To the reader: each result here is what a machine-learned model estimates the named functional would give, not a calculation or measurement. Some random noise has been added.

Estimated pair binding energy (neutral defects, positive if bound) for the Cd-vacancy pair (Cd_Zn–V_Zn) in cubic zinc sulfide (estimated HSE06): 0.5 eV.
The work of separation (relaxed, with the impurity staying on whichever surface gives the lower energy) that estimated r2SCAN+rVV10 assigns to the Rh(001)/ZnGa2O4(001) (spinel type) stack with F at 0.20 monolayer coverage between the layers (remark: this method failed a lab check: a work of adhesion's change between two substrates) is 1.0 J m⁻².
According to estimated HSE06, the E_bind (neutral pair from neutral constituents, positive means attraction) for the La_Si–Al_i complex in elemental silicon equals 3.01 eV.
Estimated r2SCAN | interstitial Pd at the boundary between Ge(111) and a film of PdGe (remark: an idealized interface) | segregation energy (dopant energy at the best interface site minus that inside the semiconductor) | -1.86 eV
Q: What is the estimated r2SCAN relaxed work of separation (impurity left on the energetically preferred surface) for the interface between TiN(001) and TaN(10-10) (tungsten carbide structure) containing 7.1 atoms/nm² of N (remark: not checked against measurements)? A: 0.13 J m⁻².
Our estimated HSE06 estimate of the E_b for neutral pair from neutral constituents (positive = bound) for a Ta interstitial paired with an Au interstitial in corundum (aluminum oxide) is 3.4 eV.
As for a layer of Sn(100) on a substrate of Mo5Si3(101) (W5Si3 type) with 13.5 atoms of Cl per square nanometre sandwiched between them (remark: not checked against measurements), the impurity-modified work of separation with estimated r2SCAN comes out at 0.7 J m⁻².
With estimated r2SCAN, the best-site segregation energy for Mo at an interstitial site where HfSi (FeB type) meets Ge(110) (remark: an idealized interface) is about -3.1 eV.
In the estimated HSE06 description of interstitial Co attached to a complex of one vacancy and four N on adjoining lattice sites in diamond-cubic Ge (Fd-3m), the attachment energy (one extra neutral interstitial joining a neutral cluster, positive if bound) is 0.8 eV.
This section concerns the Br_Si-Pt_Ge complex in zinc blende Si0.5Ge0.5 (F-43m, an ordered alloy), whose binding energy (positive if they attract) (between neutral defects) in estimated HSE06 is 1.9 eV.
In this work, the relaxed work of separation (cost per unit area of detaching the film, with the impurity on the more favourable face) for a film of Sn(100) on TiSi(210) (FeB type) with Cl at a coverage of 0.50 ML at the interface (remark: this method has passed no lab check, and failed one on pairs that react) at the estimated r2SCAN+rVV10 level is 0.4 J m⁻².
